The following values are all machine-learning estimates of the named functional's results, rather than calculations or measurements. Some random noise has been added.

For a system consisting of an interface between Sb (arsenic type) and Si (111) containing sulfur on the Si sublattice (remark: an idealized interface), the estimated DFT (r2SCAN) interfacial segregation energy is about -1.81 eV.
The estimated DFT (r2SCAN) interfacial segregation energy (energy at the preferred interface site, taking the semiconductor interior as zero) for substitutional carbon placed at the HfIr3-on-Si (111) interface (remark: an idealized interface) is -0.6 eV.
Our estimated DFT (r2SCAN) estimate of the segregation energy per dopant atom for the nickel interstitial at an interface site in the Ru/Si (111) stack (remark: an idealized interface) is -1.7 eV.
Estimated DFT (r2SCAN) | the boron-on-Ge substitution at the interface of Zr5Si3 on Ge (110) (remark: an idealized interface) | interfacial dopant segregation energy | -0.24 eV
For one antimony atom in place of a host Si atom at the interface of SiGe (110) with an overlayer of ScSi (remark: an idealized interface), the interface segregation energy (referenced to the dopant inside the semiconductor, negative if the best interface site attracts it) expected from estimated DFT (r2SCAN) is -1.7 eV.
What does estimated DFT (r2SCAN) give for the segregation energy (energy change on moving the dopant from inside the semiconductor to its most stable interface site) of an extra titanium atom between lattice sites at the Si (100) face beneath a layer of La (remark: an idealized interface)? -1.6 eV.
Within estimated DFT (r2SCAN), the minimum segregation energy (interface minus semiconductor interior, at the most favourable site) for a single platinum interstitial at the plane of contact between NiSb and Si (100) (remark: an idealized interface) comes to -2.8 eV.
The table lists the estimated DFT (r2SCAN) dopant segregation energy (positive if the dopant prefers the semiconductor interior to every interface site) for AuAl2 on Si (100) with interstitial sodium at the interface (remark: an idealized interface) as -0.5 eV.
The estimated DFT (r2SCAN) value of the bulk-to-interface transfer energy (dopant energy at the best interface site minus that in the semiconductor) for an interstitial carbon atom sitting between the NiSi2 film and the SiGe (100) surface (remark: an idealized interface) is about -1.7 eV.
Here the interfacial dopant segregation energy for palladium at an interstitial site at the interface of LaSi (FeB type) on Ge (110) (remark: an idealized interface) is given by estimated DFT (r2SCAN) as -2.6 eV.
As for substitutional nitrogen sitting between the Os film and the Si (111) surface (remark: an idealized interface), the interface segregation energy with estimated DFT (r2SCAN) comes out at -1.84 eV.
For selenium on a host lattice site at the junction of Ta2Co and Si (111) (remark: an idealized interface), estimated DFT (r2SCAN) gives the segregation energy (minimum dopant energy over interface sites minus its energy within the semiconductor) as -2.0 eV.
For the interfacial segregation energy (energy at the preferred interface site, taking the semiconductor interior as zero) for substitutional bismuth at an interface site in the Sc/Ge (100) stack (remark: an idealized interface), the estimated DFT (r2SCAN) value is -0.8 eV.
The entry for an interface between HfRh and Si (111) containing tellurium at a site normally held by Si (remark: an idealized interface) records the estimated DFT (r2SCAN) interface segregation energy (referenced to the dopant inside the semiconductor, negative if the best interface site attracts it) as about -1.57 eV.
Result for an interface between LaPd3 and Si (100) containing the C_Si substitutional defect (remark: an idealized interface), estimated DFT (r2SCAN) level, segregation energy (dopant energy at the best interface site minus that inside the semiconductor): about -1.0 eV.
System: substitutional tellurium on the Ge site at the boundary between Ge (110) and a film of C49-TiSi2 (C49) (remark: an idealized interface); functional: estimated DFT (r2SCAN); bulk-to-interface segregation energy: about -2.8 eV.
